Estimates, from a fitted model

For each compound: ML-estimated Young's modulus [GPa]; ML-estimated formation enthalpy [eV/atom]; ML-estimated volume per atom [Å³/atom]; ML-estimated bulk modulus B [GPa]
Zr2Sm2S7 | 100, -2.08, 21.6, 83
CeCoN2 | 210, -1.10, 12.50, 168
Cr0.8V0.2N0.97 | 430, -0.81, 8.52, 284
Fe4Gd3Ge13 | 140, -0.38, 17.44, 103
Al0.76Sb0.04Co6.32W0.88 | 260, -0.09, 11.59, 208
TmIn5Fe | 90, -0.25, 21.7, 75
AuAgVO | 110, -0.86, 13.83, 130
SnRuTb | 140, -0.63, 20.9, 108
Ni3Ge4 | 160, -0.27, 14.13, 136
Cs2Se7O2 (C2/c, #15) | 16, -0.66, 30.5, 11.2
elemental fluorine (F) | 9, -0.22, 15.15, 4.01
Ta0.05Rh0.95C | 240, 0.08, 10.79, 254
AuSi2 | 130, -0.03, 17.73, 113
CuNiSb | 130, -0.17, 15.15, 124
CoP0.5As2.5 | 230, -0.28, 16.64, 133
AlFe2Sb2 | 100, -0.14, 18.15, 76
VAuNb | 190, -0.11, 16.09, 195
cubic antiperovskite Ni3GaN | 180, -0.28, 10.61, 188
titanium dicarbide (TiC2) | 330, -0.37, 9.55, 214
Ti0.08Ta0.92C | 518, -0.75, 10.97, 341
La0.1Ti0.9N | 410, -1.74, 10.42, 256
BrN | 11, 0.23, 28.0, 7.5
Mo0.97Fe0.03 | 320, 0.00, 15.42, 262
Co2KP2 | 100, -0.61, 17.48, 60
Cs0.85Rb0.15 | 2.0, -0.07, 107.8, 2.11
Li2TeC2 | 46, -0.23, 16.45, 30.9
Zn3SrGe4O12 | 150, -2.11, 11.46, 149
VH10Mo2O | 76, -0.18, 8.00, 52
Gd5Mg5N12Fe4Si6 | 220, -1.13, 12.68, 133
VIO2 (Pnma, #62) | 56, -1.80, 18.16, 37.4
PtCo2Al4 | 240, -0.68, 13.83, 164
osmium digermanide (OsGe2) | 240, -0.10, 15.52, 193